Estimates for ideal, clean interfaces

compound  theory  remark  work of separation [J/m²]
Fm-3m CoSi2(110) on P-4m2 CdZnTe2(100) [zincblende (110)]  surrogate r2SCAN+rVV10  this method failed a lab check: work of separation  1.03
Cmmm Ta5B6(010) on P63/mmc Mg(0001)  surrogate r2SCAN+rVV10  -  2.77
film of CoSi(100) on MnO2(100)  surrogate r2SCAN+rVV10  this method failed a lab check: work of separation  2.03
film of Ca(111) on Ti2N(111)  surrogate r2SCAN+rVV10  -  1.83
film of SrRuO3(010) on ZnAl2O4(100)  surrogate r2SCAN+rVV10  this method failed a lab check: work of separation  2.29
Ga(010)/B2O3(01−11) interface  surrogate r2SCAN+rVV10  this method failed a lab check: a work of adhesion's change between two substrates  0.19
film of NbRu(101) on AlTaO4(010)  surrogate r2SCAN+rVV10  this method failed a lab check: work of separation  2.37
RuAl(110)/PdCoO2(01−11) interface  surrogate r2SCAN+rVV10  this method has passed no lab check, and failed one on pairs that react  2.95
film of Nb3Au(111) on SrV2O6(100)  surrogate r2SCAN+rVV10  this method failed a lab check: work of separation  2.06
film of Ta2C(01-11) on WSe2(0001)  surrogate r2SCAN+rVV10  this method failed a lab check: work of separation  1.01
film of TaB2(10-12) on CsH(100)  surrogate r2SCAN+rVV10  this method failed a lab check: work of separation  1.36
film of LuS(100) on NdSe(100)  surrogate r2SCAN+rVV10  -  0.83
P63/mmc Mg(10-10) on P63/mmc Tm(10-11)  surrogate r2SCAN+rVV10  -  1.86
film of LaCu2(10-10) on GaAs(110)  surrogate r2SCAN+rVV10  this method failed a lab check: work of separation  1.9
P42/mnm CoGa3(111) on R-3m B(10-11)  surrogate r2SCAN+rVV10  this method failed a lab check: work of separation  2.82
film of Hf(0001) on Zr3Te(101)  surrogate r2SCAN+rVV10  -  3.03